formula & method & work of adhesion W_adh for rigid separation [J m⁻²] \\
\hline
ML PdS2/Cu(110) & ML-r²SCAN+rVV10 & 1.32 \\
monolayer GaTe on Ir(110) & ML-r²SCAN+rVV10 & 1.65 \\
ML WSSe (S side down)/Y(10-10) & ML-r²SCAN+rVV10 & 2.60 \\
ML PtTe2/ZrSiS & ML-r²SCAN+rVV10 & 0.33 \\